* Co (0001) in contact with MnP-type PtSi (011): ML-r²SCAN+rVV10 (remark: this method failed a lab check) work of interfacial separation per unit area 3.2 J/m²
* Nb (110) in contact with rock salt-type ScN (001): ML-r²SCAN+rVV10 with HSE06 band edges electron barrier height -0.4 eV
* TiPt8 on Si(001), with segregated Ga: ML-r²SCAN with HSE06 band edges (remark: this method failed a lab check) electron barrier height 0.7 eV
* amorphous Si71Co29 oxynitride with 63% N: ML-r2SCAN (remark: a learned potential made the glass) static relative permittivity εr 9
* Ru2NiIr3B4 in P-4m2: ML-r2SCAN rigidity modulus 123 GPa
* a-P2O5–In2O3–HfO2–ZnO (30.2 mol% P2O5, 24.8 mol% In2O3, 29.5 mol% HfO2, 15.5 mol% ZnO): ML-r2SCAN (remark: a learned potential made the glass) static relative permittivity εr 10
* amorphous Ga12Sb11Se45Te32: an ML model of a learned potential density ρ 5.2 g/cm^3
* BS in P-3m1, no. 164, at 300 K: ML-r2SCAN kL (no isotope scattering) 169 W/mK